SnGa16Co47 [Immm] by ML-DFT (r2SCAN) -> estimated bandgap energy 0.00 eV
Y3Ga5Ca4O16 [R3m] by ML-DFT (r2SCAN) -> estimated bandgap energy 3.54 eV
TiCa3GeO7(001) surface [I-42m] by ML-r2SCAN+rVV10 -> E_surf 1.35 J/m²
Ti3Sc4O12 [P1] by ML-DFT (r2SCAN) (remark: without LO-TO splitting) -> top zone-centre optical mode 778 cm⁻¹
Sr2Pt3AgBe4 [P-4m2] by ML-DFT (r2SCAN) -> plasma frequency 4.39 eV
platinum (Pt), Rh at infinite dilution by ML-DFT (r2SCAN) -> solution energy referenced to the solute's elemental chemical potential -0.20 eV
Mn2TiZrO8 [Fdd2] by ML-r2SCAN+D4 -> shear modulus 104 GPa
amorphous Se61Al29N10 oxide by ML-DFT (r2SCAN) (remark: a learned potential made the glass) -> low-frequency dielectric constant 7.24
SnS monolayer contacted by Cr (100) by ML-r2SCAN+rVV10 with HSE06 band edges (remark: this method failed a lab check) -> barrier height ΦBn 0.82 eV
ScY2Li3Se6 [C2/m] by ML-r2SCAN+U and PBEsol+U -> static k value 21.0
Co2SrN2(001) surface [I4/mcm] by ML-DFT (r2SCAN) -> E_vac − EF 1.63 eV
P6/mmm MgB2 (10-11)/I4/mcm Ba3SiO5 (110), coincidence cell 2 by ML-r2SCAN+rVV10 with HSE06 band edges (remark: this method failed a lab check) -> barrier height ΦBn 1.70 eV
Fe2Mn3 [R-3m], neutral missing iron atom (v_Fe), Fe-rich regime by ML-DFT (r2SCAN) -> formation energy 1.50 eV
indium(III) phosphide (InP) [F-43m], cadmium substitutional on indium (Cd_In) by ML-hybrid DFT (HSE06) (remark: further charges may be stable) -> (-/0) level relative to the valence band maximum 0.05 eV
amorphous Si13Hf12.7Ti7.7O66.7 by ML-r2SCAN with HSE06's shift (remark: a learned potential made the glass; this method failed a lab check) -> estimated Tauc gap 4.44 eV
Au6Ag5Ni5Al4 [P31m] by ML-DFT (r2SCAN) -> plasma frequency 5.14 eV
HfZn2O4 [C2/m] by ML-hybrid DFT (HSE06) -> static k value 15.2
CaIn2PdPb [Cmcm] by ML-DFT (r2SCAN) (remark: without LO-TO splitting) -> top zone-centre optical mode 183 cm⁻¹
B4C2SeS [I-4], magnesium substitutional on carbon (Mg_C), growth conditions giving the lowest defect formation energy by ML-r2SCAN with HSE06 band edges (remark: further charges may be stable) -> formation energy for EF in the middle of the band gap 5.74 eV
CuTlAsO4 [C2/c] by ML-r2SCAN+rVV10 -> formation energy per atom -1.17 eV/atom
HfZn4Sm2O4S5 [P-4m2] by ML-DFT (r2SCAN) -> formation energy per atom -2.21 eV/atom
InZn3Rh4 [R-3m] by ML-DFT (r2SCAN) -> shear modulus 81 GPa
Al2CaAs2O7 [R32] by ML-hybrid DFT (HSE06) -> electronic dielectric constant 2.87
CdAg2O2 [I41/amd] by ML-TASK -> estimated bandgap energy 1.05 eV